Estimates for ideal, clean interfaces

{"compound": "ZrSiSe (001)/rhombohedral InSe (0001) junction", "method": "ML-predicted r2SCAN+rVV10", "remark": "this method failed a lab check: work of separation", "interface separation energy [J m-2]": 0.25}
{"compound": "interface between Sc (0001) and WO2 (111)", "method": "ML-predicted r2SCAN+rVV10", "remark": "this method has passed no lab check, and failed one on pairs that react", "work of interfacial separation per unit area [J m-2]": 3.31}